* Y3ScPt4 (P4/mmm): ML-DFT (r2SCAN) E_f -1.3 eV/atom
* tin (Sn) (C2/m, no. 12), isolated Fe solute atom: ML-r2SCAN+rVV10 solution enthalpy referenced to the pure solute element 1.7 eV
* cesium hexabromostannate (Cs2SnBr6) (R3, no. 146), (02-21) facet: ML-r2SCAN+rVV10 surface energy σ 0.2 J/m²
* Zr2WC3 (P-3m1, no. 164), interstitial C (C_i) diffusion, path: the easiest: ML-r2SCAN on a learned potential's paths Em 0.9 eV